Output of a DFT surrogate for known or invented materials

crystal	space group	case	method	remark	result
Hf₈Te₇Se₃₂S	C2/m	Se vacancy, in the growth that favours it most	ML-r²SCAN with HSE06 band edges	further charges may be stable	formation energy for EF in the middle of the band gap 0.5 eV
ZnAlPS	R3m	Zn vacancy, in the growth that favours it most	ML-r²SCAN with HSE06 band edges	further charges may be stable	formation energy for EF in the middle of the band gap 1.7 eV
La₂MoO₆	I4₁/acd	Cl on the O site, in the growth that favours it most	ML-r²SCAN with HSE06 band edges	further charges may be stable	formation energy for EF in the middle of the band gap 1.1 eV
BeGeAs₂	Pca2₁	interstitial H atom	an ML model of the study of a defect (r²SCAN, against HSE06's band edges)	further charges may be stable	defect formation energy at mid-gap under the most favorable growth conditions 2.1 eV